{"compound": "Nb12RuGa3", "space_group": "Pmmm", "method": "ML-DFT-r2SCAN", "cohesive energy [eV/atom]": 6.01}
{"compound": "As5GeIn3Zn", "space_group": "C222_1", "method": "ML-DFT-r2SCAN", "cohesive energy [eV/atom]": 2.99}
{"compound": "SZr3", "space_group": "P-6m2", "method": "ML-DFT-r2SCAN", "cohesive energy [eV/atom]": 5.92}
{"compound": "Ga4PtRh3Sr2", "space_group": "P-4m2", "method": "ML-DFT-r2SCAN", "cohesive energy [eV/atom]": 4.47}
{"compound": "Mg3Zr3Hf2O12", "space_group": "P-1", "method": "ML-DFT-r2SCAN", "cohesive energy [eV/atom]": 6.82}
{"compound": "Cl6KNa2Sc", "space_group": "R3", "method": "ML-r2SCAN+rVV10", "cohesive energy [eV/atom]": 3.83}
{"compound": "AgGa4P3Se2", "space_group": "Cmc2_1", "method": "ML-r2SCAN+rVV10", "cohesive energy [eV/atom]": 3.63}
{"compound": "HfIn2O8Ti", "space_group": "I-4m2", "method": "ML-DFT-r2SCAN", "cohesive energy [eV/atom]": 5.57}
{"compound": "BiHoLi3Ru", "space_group": "R3m", "method": "ML-DFT-r2SCAN", "cohesive energy [eV/atom]": 3.26}
{"compound": "Co5VZr6", "space_group": "Cmmm", "method": "ML-DFT-r2SCAN", "cohesive energy [eV/atom]": 5.43}
{"compound": "Co2Cr3Ir3V2", "space_group": "P2_1/m", "method": "ML-DFT-r2SCAN", "cohesive energy [eV/atom]": 5.29}
{"compound": "AuOTiZr2", "space_group": "P4/mmm", "method": "ML-DFT-r2SCAN", "cohesive energy [eV/atom]": 5.90}